Estimates, from a fitted model

For each compound: ML-estimated a lattice parameter [ångströms]; ML-estimated volume per atom V₀ [Å³]; ML-estimated volume modulus [gigapascals]; ML-estimated Debye temperature [K]
Ir3BaGe7 (R-3c): 8.8, 18.32, 127, 292
ZnCdSb (F-43m): 5.97, 24.1, 51, 171
ZnVTiN (P6_3/mmc): 3.02, 12.07, 179, 541
Sn0.91Ge0.09Sb4O7 (P-3m1): 8.0, 16.60, 40.0, 274
NaFe1.77V0.23PO12S2 (R-3c): 9.0, 12.28, 59, 470
Yb2CdO4 (Fd-3m): 8.9, 14.04, 141, 350
Bi2Ba (P6_3/mmc): 7.1, 36.5, 35.7, 142
HoB2Pd3 (P6/mmm): 5.39, 13.35, 179, 340